ML-estimated atomic volume Ω (CaGe2N10H6Cl2): 13.7 Å³
ML-estimated Debye temperature (Si2AlC0.32N0.68): 689 kelvin
ML-estimated static dielectric constant (Ba4HgFe0.1Tl2Cu1.9O10): 18
ML-estimated optical dielectric constant (GdZnAgP1.7N0.3): 12.1